These calculated values have been blurred a little, so none is exact.

The table lists the approximate r²SCAN binding energy (positive if they attract) (C_Ga(+1) + v_Ga(-3) → C_Ga–v_Ga(-2)) for the carbon-vacancy pair (C_Ga–Vac_Ga) in gallium(III) nitride (GaN) as 2.3 eV.
What does approximate HSE06 give for the binding energy (positive if they attract) (In_Si(0) + Fe_i(+1) → In_Si–Fe_i(+1)) of the indium-iron pair (In_Si–Fe_i) in elemental silicon (Si)? 0.85 eV.
In the approximate HSE06 description of Cu on Ga's site next to Te on As's site in zinc-blende GaAs (F-43m), the binding energy (positive if they attract) (Fermi level at the valence band's top) is 0.4 eV.
We consider Be on B's site next to a vacancy of N in h-BN (P63/mmc), for which the approximate PBE0 binding energy (positive if they attract) (Be_B(-1) + v_N(-1) → Be_B–v_N(-2)) is 0.3 eV.
Note that the approximate PBE0 binding energy (positive if they attract) (C_Si(-4) + O_i(-2) → C_Si–O_i(-6)) for the carbon-oxygen pair (C_Si–O_i) in β-trisilicon tetranitride (P63/m, hexagonal) (remark: some electrons of C_Si–O_i(-6) may be the host's own; C_Si–O_i(-6) may not be converged; C_Si–O_i can rearrange into a lower defect; C_Si(-4) can rearrange into a lower defect; some electrons of C_Si(-4) may be the host's own; C_Si(-4) may not be converged; the host may rearrange around O_i(-2)) is about -1.6 eV.
Result for Al on Zn's site next to Cu on Zn's site in wurtzite ZnO (P63mc), approximate HSE06 level, binding energy (positive if they attract) (Fermi level at the conduction band's bottom): about 0.03 eV.
With exchange and correlation described by approximate PBE0, the binding energy (positive if they attract) (Ge_Al(+1) + Ti_Al(+1) → Ge_Al–Ti_Al(+2)) for the germanium-titanium pair (Ge_Al–Ti_Al) in aluminium nitride (AlN) is about -0.3 eV.
The approximate r²SCAN value of the binding energy (positive if they attract) (Cl_S(0) + P_S(-1) → Cl_S–P_S(-1)) for the chlorine-phosphorus pair (Cl_S–P_S) in 2H-molybdenum(IV) sulfide (P63/mmc, hexagonal) is -0.4 eV.
Note that the approximate PBE0 binding energy (positive if they attract) (Be_Al(0) + Hf_Al(+1) → Be_Al–Hf_Al(+1)) for the beryllium-hafnium pair (Be_Al–Hf_Al) in aluminium nitride (AlN) is about -0.11 eV.
